Predictions of a model fitted to DFT (not first-principles results).

YAgSi [Pnma], Ag and Y on each other's sites, charge: 0
functional: ML-r²SCAN
energy to exchange two nearby atoms: 2.63 eV

TiB2 [#191], single B ↔ Ti site swap, charge: 0
functional: ML-r²SCAN
energy to exchange two nearby atoms: 12.47 eV

GdNiB5O10 [P21/c]
functional: ML-r²SCAN+U
predicted band gap: 3.97 eV

CaZr5N6 [#12]
functional: ML-r²SCAN
formation energy: -1.90 eV per atom

melt-quenched amorphous Ge32.21W5.37Y0.77O21.58N40.07
functional: ML-r²SCAN+rVV10
remark: a learned potential made the glass
Young's modulus: 110 GPa

Li2MgBeGa2Te3O3 [P1]
functional: ML-r²SCAN+rVV10
mean electron effective mass: 0.39 electron masses

Ba7MnFe6Cl34 [#12]
functional: ML-r²SCAN+U
remark: without LO-TO splitting
highest zone-center phonon frequency: 366 cm⁻¹

MgTi2O2(PO4)2 [#14], tantalum incorporated on the titanium sublattice (Ta_Ti), at the defect's most favorable μ limit
functional: ML-r²SCAN with HSE06 band edges
remark: further charges may be stable
formation energy with Fermi level in mid gap: -0.91 eV

melt-quenched amorphous germanium-tellurium-selenium (38 at.% Ge, 50 at.% Te and 12 at.% Se)
functional: ML-r²SCAN+rVV10
remark: a learned potential made the glass
density: 5.25 g/cm³

melt-quenched amorphous (Ga0.96Al0.04)2O3
functional: ML-r²SCAN+rVV10
remark: a learned potential made the glass
Young's modulus: 119 GPa

InAsS3 [#36], arsenic self-interstitial (As_i)
functional: ML-DD-RSH-CAM
remark: further charges may be stable
transition level above valence band (+1/0): 1.54 eV

BaSeO3 [#9]
functional: ML-r²SCAN
mean lattice thermal conductivity with one isotope of each element at 300 K by the Boltzmann equation in r2SCAN: 1.06 W/(m K)

SiRh2MnSb2(112) surface [#122]
functional: ML-r²SCAN+rVV10
surface energy: 1.24 J/m²

BiNiAsO5 [P-1]
functional: ML-r²SCAN+rVV10
hole mass: 4.3 m_e

Mg2ZnTa2O8 [#15]
functional: ML-r²SCAN+U and HSE06
electronic permittivity: 3.82

Ca2AgWO6 [#14], antisite tungsten on the calcium sublattice (W_Ca)
functional: ML-DD-RSH-CAM
remark: further charges may be stable
transition level above valence band (+1/0): 2.24 eV

TiN(100)/monolayer MoSi2N4 junction
functional: ML-r²SCAN+rVV10
unrelaxed work of separation: 0.53 J/m²

Ga2O3(100) (C2/m)/Cu2SiS3(010) (Cc) heterointerface
functional: ML-r²SCAN+rVV10 with HSE06 band edges
valence offset (film less substrate): -2.84 eV

La6Tl6Ga10Se3O30 [#139]
functional: ML-r²SCAN
electronic permittivity by r2SCAN: 4.95

Pd4SnSb3(010) surface [#44]
functional: ML-r²SCAN
surface energy: 0.80 J/m²

CdZnTe2(112) (P-4m2) [zincblende (110)] covered by Cu(100) (Fm-3m)
functional: ML-r²SCAN+rVV10 with HSE06 band edges
remark: this method failed a lab check
electron barrier: 0.59 eV

Li3GaP2 [#72]
functional: ML-r²SCAN+rVV10
hole mass: 0.58 m_e

I-43m Li3NbO4(100) on Ia-3 Mg3P2(110)
functional: ML-r²SCAN+rVV10 with HSE06 band edges
valence offset (film less substrate): -3.13 eV

CsICl2(01-12) (R-3m) covered by WO2(10-1) (P2_1/c)
functional: ML-r²SCAN+rVV10 with HSE06 band edges
remark: this method failed a lab check
electron barrier: 1.54 eV